According to ML-HSE06+D3, Sb$_{2}$Se$_{6}$Tl$_{3}$Y in C2/m, monoclinic has a formation energy of -0.75 eV per atom.
At the ML-PBEsol + SOC level, Ga$_{2}$Mg$_{3}$Y in P$\bar{6}$2m, hexagonal shows a resistivity at 300 K of 32.4 μΩ cm.
According to ML-r2SCAN with HSE06 band edges, a Tb atom occupying a Ho lattice site in HoO$_{4}$Ta in C2/c, monoclinic (in the growth that favours it most) (remark: further charges may be stable) has a formation energy with Fermi level in mid gap of -0.03 eV.
At the ML-r2SCAN with HSE06 band edges level, a H interstitial in As$_{2}$Li$_{2}$Th in P$\bar{3}$m1, trigonal (remark: further charges may be stable) shows a transition level above valence band (+1/0) of 0.91 eV.
According to ML-r2SCAN+rVV10 with HSE06 band edges, ML hafnium diselenide/copper(111) (remark: this method failed a lab check) has an electron barrier of 0.17 eV.
According to ML-hybrid DFT (HSE06), MoN$_{4}$W$_{2}$ in Pbcn, orthorhombic has an estimated band gap of 0.15 eV.
At the ML-SCAN level, Eu2MgSi2O7 in P3m1 shows a formation energy of -3.18 eV per atom.
At the ML-hybrid DFT (HSE06) level, Ag$_{2}$HfNb$_{3}$S$_{12}$Si$_{2}$ in Cmmm, orthorhombic shows an estimated band gap of 0.00 eV.
According to ML-r2SCAN with HSE06's shift, a-Te$_{0.43}$As$_{0.41}$Sb$_{0.16}$ (remark: a learned potential made the glass; this method failed a lab check) has an estimated Tauc gap of 0.62 eV.
At the ML-DFT (r2SCAN) level, AsIn$_{3}$Se$_{4}$Zn in R3m, rhombohedral shows a hole mass of 0.79 m_e.
At the ML-DFT (r2SCAN) level, Al at infinite dilution in Nb shows a heat of solution from its element of -0.75 eV.
According to ML-DFT (r2SCAN), skutterudite NdOs$_{4}$Sb$_{12}$ has a plasma frequency of 1.91 eV.
At the ML-r2SCAN+rVV10 level, a-Zr$_{0.52}$Ta$_{0.3}$La$_{0.18}$O$_{2.06}$ (remark: a learned potential made the glass) shows a Young's modulus of 112 GPa.
At the ML-DFT (LDA) level, C$_{2}$Er$_{2}$Lu (01$\bar{1}$3) in P3m1, trigonal shows a work function of 3.22 eV.
At the ML-DFT (r2SCAN) level, O$_{6}$PdRb$_{2}$Tl$_{2}$ in C2/m, monoclinic shows a mean electron effective mass of 0.75 electron masses.
According to ML-r2SCANh, Ba3Sc2UO9 in P-3m1 has a static dielectric constant of 22.8.
At the ML-r2SCAN+rVV10 with HSE06 band edges level, holmium arsenide (100)/CaAgP(10$\bar{1}$0) (remark: this method failed a lab check; 4f levels left out) shows an electron barrier of 0.25 eV.
At the ML-hybrid DFT (HSE06) level, F$_{5}$RbTi (11$\bar{1}$) in C2/c, monoclinic (from the bulk band edges) shows an ionization potential of 10.08 eV.
At the ML-r2SCAN+rVV10 with HSE06 band edges level, the β-NaFeO2-structured magnesium silicon nitride (010)–tungsten(110) interface shows an electron barrier of 2.59 eV.
According to ML-r2SCAN+rVV10, a neutral Se vacancy in Cu$_{2}$HgSeSnTe$_{3}$ in Cm, monoclinic (Se-rich) has a formation energy of 1.81 eV.
According to ML-DFT (r2SCAN), Ag$_{2}$H$_{12}$IrLaNa$_{4}$ in P1, triclinic (at 300 K) has an isotopically pure lattice thermal conductivity of 1.26 W/(m K).
At the ML-r2SCAN with HSE06's shift level, a-Ge-Ta-S (40 at.% Ta and 10 at.% S, balance Ge) (remark: a learned potential made the glass; this method failed a lab check) shows an estimated Tauc gap of 2.12 eV.
At the ML-DFT (r2SCAN) level, Al$_{2}$Cs$_{2}$Fe$_{3}$K$_{3}$O$_{10}$ in Ima2, orthorhombic shows a hole mass of 9.4 m_e.
According to ML-DFT (r2SCAN), Cu$_{2}$S$_{2}$Sr in Pnma, orthorhombic has a bulk modulus of 77 GPa.